Estimated by a model fitted to DFT

- zinc blende gallium arsenide in F-43m, complex formed by In replacing Ga and Y replacing Ga: ML-HSE Eb for Fermi level at the conduction band minimum (energy released on pairing) -0.03 eV
- ferroelectric orthorhombic hafnium oxide, complex formed by Fe replacing Hf and N replacing O: ML-estimated HSE Eb for Fe_Hf (q = -1) + N_O (q = +2) ⇌ (Fe_Hf–N_O) (q = +1) (energy released on pairing) 1.36 eV
- cubic yttrium oxide, complex formed by B replacing Y and S replacing O: ML-estimated HSE Eb for neutral pair from neutral constituents (energy released on pairing) 1.56 eV
- 2H-aluminum nitride, complex formed by Fe in an interstitial position and Fe in an interstitial position: surrogate HSE (remark: shallow levels aren't counted) (+2/+1) double donor level above the valence band 2.81 eV
- C in Fd-3m, O on C's site next to Zn on C's site: ML-HSE Eb for O_C (q = 0) + Zn_C (q = -2) ⇌ (O_C–Zn_C) (q = -2) (energy released on pairing) 3.88 eV
- diamond cubic Si in Fd-3m, interstitial Cr next to interstitial O: ML-predicted HSE Eb for Cr_i (q = 0) + O_i (q = 0) ⇌ (Cr_i–O_i) (q = 0) (energy released on pairing) 0.55 eV
- monoclinic zirconia in P2_1/c, complex formed by Ta replacing Zr and W replacing Zr: ML-estimated HSE Eb for Ta_Zr (q = 0) + W_Zr (q = 0) ⇌ (Ta_Zr–W_Zr) (q = 0) (energy released on pairing) 0.14 eV
- 3C-SiC in F-43m, Au on Si's site next to interstitial K: ML-predicted HSE Eb for Au_Si (q = -2) + K_i (q = +1) ⇌ (Au_Si–K_i) (q = -1) (energy released on pairing) 1.58 eV
- hafnium silicate (HfSiO4) in I4_1/amd, complex formed by La replacing Hf and P replacing O: estimated HSE Eb for Fermi level at the valence band maximum (energy released on pairing) 1.72 eV
- hexagonal lanthanum oxide, complex formed by Nb replacing La and Si replacing La: ML-estimated HSE Eb for Nb_La (q = -1) + Si_La (q = -1) ⇌ (Nb_La–Si_La) (q = -2) (energy released on pairing) 0.44 eV
- alpha-quartz silica in P3_221, complex formed by Cd replacing Si and Zr replacing Si: ML-predicted HSE (remark: shallow levels aren't counted) (0/-1) acceptor level above the valence band 2.27 eV
- wurtzite ZnO in P63mc, C on O's site next to Nb on Zn's site: ML-HSE Eb for neutral pair from neutral constituents (energy released on pairing) 2.11 eV
- magnesium oxide (MgO) in Fm-3m, complex formed by Ga replacing Mg and Nb replacing Mg: ML-HSE (remark: shallow levels aren't counted) (0/-1) acceptor level above the valence band 5.71 eV
- β-Ga2O3 in C2/m, Te on O's site next to Ti on Ga's site: ML-predicted HSE Eb for Te_O (q = +4) + Ti_Ga (q = +1) ⇌ (Te_O–Ti_Ga) (q = +5) (energy released on pairing) -0.94 eV
- 2H-molybdenum disulfide, complex formed by Cl replacing S and Li replacing Mo: estimated HSE (remark: shallow levels aren't counted) (-1/-2) double acceptor level above the valence band 0.79 eV
- cubic scandium oxide in Ia-3, complex formed by Mg replacing Sc and P replacing O: ML-predicted HSE (remark: shallow levels aren't counted) (+2/0) transition level above the valence band 2.89 eV